ML-r2SCAN predicts that monoclinic Sn₂GeSe₂S₄ (space group P2₁/c) has a bulk modulus of 14 GPa.